Surrogate-model predictions

compound & symmetry & system & functional & remark & result \\
\hline
monoclinic HfO2 & P21/c & 1NN complex of an interstitial Li atom with Ta substituting for Hf & ML-HSE06 & shallow levels aren't counted & +1/0 charge-state transition energy above the VBM 4.78 eV \\
corundum (Al2O3) & - & yttrium substituting for aluminum paired with interstitial manganese & ML-HSE06 & - & binding energy (positive if they attract) (Y_Al(0) + Mn_i(+2) → Y_Al–Mn_i(+2)) 0.21 eV \\
4H-SiC & - & one Sc atom in place of a host C atom immediately neighbouring the Au-on-C substitution & ML-HSE06 & shallow levels aren't counted & transition level above valence band (-1/-2) 2.24 eV \\
α-GaN & - & interstitial Mn next to interstitial Ni & ML-HSE06 & shallow levels aren't counted & transition level above valence band (+2/+1) 1.49 eV \\
w-AlN & - & Ca on Al's site next to interstitial O & ML-predicted HSE06 & - & binding energy with pair and constituents neutral 0.99 eV \\
monoclinic ZrO2 & - & Sb on Zr's site next to Se on O's site & ML-estimated HSE06 & - & binding energy with the Fermi level at the host's own trapped hole's level -0.6 eV \\